Surrogate-model predictions

HfZrO4 [Pc], Al_Hf substitutional defect in the first coordination shell of substitutional Mg on the Zr site, an ordered alloy
functional: surrogate HSE06
remark: shallow levels aren't counted
-1/-3 ionization level above the VBM: 1.68 eV

bixbyite Y2O3, Ag on Y's site next to Sb on Y's site
functional: surrogate HSE06
remark: shallow levels aren't counted
-2/-4 level relative to the VBM: 5.25 eV

cubic ZnTe, Si_Zn-Li_i complex
functional: ML-predicted HSE06
remark: shallow levels aren't counted
+1/-1 thermodynamic level (from VBM): 1.79 eV

tetragonal SrTiO3, potassium substituting for titanium beside a boron atom occupying a strontium site
functional: ML-predicted HSE06
remark: shallow levels aren't counted
E(0/-2) − E_VBM: 1.54 eV

hafnon, HfSiO4, Ti on Hf's site next to W on Hf's site
functional: surrogate HSE06
remark: shallow levels aren't counted
transition level for 0/-1 relative to the VBM: 3.92 eV

silicon, complex of substitutional Ag on the Si sublattice and In at a Si site
functional: surrogate HSE06
remark: shallow levels aren't counted
transition level above valence band (0/-1): 0.67 eV

hexagonal GaN, F substituting for N paired with interstitial Ga
functional: estimated HSE06
remark: shallow levels aren't counted
ε(0/-1) above the valence band maximum: 3.1 eV

3C-SiC [F-43m], single F atom replacing Si directly beside Na on the Si sublattice
functional: ML-predicted HSE06
remark: shallow levels aren't counted
transition level above valence band (+1/0): 0.91 eV

hexagonal La2O3, interstitial Na next to an O interstitial
functional: surrogate HSE06
remark: shallow levels aren't counted
+1/-1 charge-state transition energy above the VBM: 2 eV

wurtzite AlN [P63mc], nearest-neighbor pair of a carbon interstitial and a Lu_Al substitution
functional: surrogate HSE06
remark: shallow levels aren't counted
+1/0 charge-state transition energy above the VBM: 2.34 eV

monoclinic ZrO2, In on Zr's site next to Nb on Zr's site
functional: ML-HSE06
remark: shallow levels aren't counted
E(0/-1) − E_VBM: 4.02 eV

diamond, interstitial Co next to a single Zn atom replacing C
functional: ML-estimated HSE06
remark: shallow levels aren't counted
ε(+1/0) above the valence band maximum: 1.09 eV

α-Al2O3 [R-3c], nearest-neighbour configuration of substitutional Li on the Al site and one Ti atom in place of a host Al atom
functional: surrogate HSE06
remark: shallow levels aren't counted
+1/0 level relative to the VBM: 0.82 eV

zinc-blende CdTe, one Te atom in an interstitial position with Sr occupying one Cd site as its nearest neighbour
functional: surrogate HSE06
remark: shallow levels aren't counted
+2/+1 thermodynamic level (from VBM): 0.18 eV

bulk 2H-MoS2, one Y atom in place of a host Mo atom and Nb at a site normally held by Mo on neighbouring sites
functional: ML-estimated HSE06
remark: shallow levels aren't counted
-2/-3 level relative to the VBM: 1.04 eV

rock-salt MgO, C on the Mg sublattice next to an extra K atom between lattice sites
functional: ML-predicted HSE06
remark: shallow levels aren't counted
thermodynamic 0/-1 level above the valence band: 5.1 eV